Neural-network predictions.

[ML-r2SCAN+rVV10] X₁-La₂SiO₅(010)/YNO₄(100) [I4₁/amd] interface (remark: this method failed a lab check): work of separation = 0.9 J/m²
[ML-r2SCAN with HSE06 band edges] InAlP₂(110) covered by Hf₂Ni (remark: this method failed a lab check): electron barrier = 0.9 eV
[ML-r2SCAN+rVV10 with HSE06 band edges] Bi(0001) on SnO2(101) (rutile structure): electron barrier = -0.2 eV
[ML-r2SCAN with HSE06 band edges] MnPo₇O₁₆ in C2, Ta-on-Po substitution (Ta(Po)) (remark: further charges may be stable): transition level above valence band (+1/0) = 2.1 eV